amorphous N51Si42Ge7 oxide / ML-r2SCAN with HSE06's shift (remark: a learned potential made the glass; this method failed a lab check) / estimated Tauc gap: 4.73 eV
amorphous Si48Co19Ti18Ca15 oxide / ML-r2SCAN with HSE06's shift (remark: a learned potential made the glass; this method failed a lab check) / estimated Tauc gap: 4.48 eV
amorphous Al59Ba41 oxide / ML-r2SCAN with HSE06's shift (remark: a learned potential made the glass; this method failed a lab check) / estimated Tauc gap: 5.08 eV
glassy Ge$_{56}$Sn$_7$Se$_{22}$Te$_{15}$ / ML-r2SCAN with HSE06's shift (remark: a learned potential made the glass; this method failed a lab check) / estimated Tauc gap: 0.40 eV
glassy 67.8HfO$_2$-14.9Al$_2$O$_3$-17.2SiO$_2$ (mol%) / ML-r2SCAN with HSE06's shift (remark: a learned potential made the glass; this method failed a lab check) / estimated Tauc gap: 5.74 eV
glassy As$_{22}$Sb$_{12}$Te$_{52}$Se$_{14}$ / ML-r2SCAN with HSE06's shift (remark: a learned potential made the glass; this method failed a lab check) / estimated Tauc gap: 0.73 eV
glassy La$_{0.3}$Al$_{0.28}$Sc$_{0.25}$Sr$_{0.17}$O$_{0.943}$N$_{0.314}$ / ML-r2SCAN with HSE06's shift (remark: a learned potential made the glass; this method failed a lab check) / estimated Tauc gap: 3.62 eV
glassy Ge$_{29}$Sb$_{26}$Ga$_{45}$ / ML-r2SCAN with HSE06's shift (remark: a learned potential made the glass; this method failed a lab check) / estimated Tauc gap: 0.48 eV
glassy 53.8Al$_2$O$_3$-33.8BaO-12.3SiO$_2$ (mol%) / ML-r2SCAN with HSE06's shift (remark: a learned potential made the glass; this method failed a lab check) / estimated Tauc gap: 5.67 eV
glassy Ga$_{13}$Te$_{87}$ / ML-r2SCAN with HSE06's shift (remark: a learned potential made the glass; this method failed a lab check) / estimated Tauc gap: 0.58 eV
glassy Ta$_{0.54}$Sr$_{0.46}$O$_{0.724}$N$_{0.724}$ / ML-r2SCAN with HSE06's shift (remark: a learned potential made the glass; this method failed a lab check) / estimated Tauc gap: 3.43 eV
glassy Hf$_{0.92}$Al$_{0.08}$O$_{0.295}$N$_{1.11}$ / ML-r2SCAN with HSE06's shift (remark: a learned potential made the glass; this method failed a lab check) / estimated Tauc gap: 2.89 eV